Estimates, from a fitted model

For the model, K2O12Pd2S3 gets an ML-estimated refractive index of 1.69.
For the model, O10Rb2Ti3Y2 gets an ML-estimated highest optical phonon frequency of 830 wavenumbers.
For the model, Fe2MnSn gets an ML-estimated energy of formation of -0.01 eV/atom.
For the model, Co2Hf2In gets an ML-estimated energy of formation of -0.42 eV/atom.
For the model, BrCsNi5O10P2 gets an ML-estimated thermal conductivity k of 0.44 W m⁻¹ K⁻¹.
For the model, potassium calcium trichloride gets an ML-estimated temperature of fusion of 929 K.
For the model, HfS4Si gets an ML-estimated highest optical phonon frequency of 550 wavenumbers.
For the model, CsCe2Ag3Te3.75Se1.25 gets an ML-estimated fundamental band gap of 0.94 eV.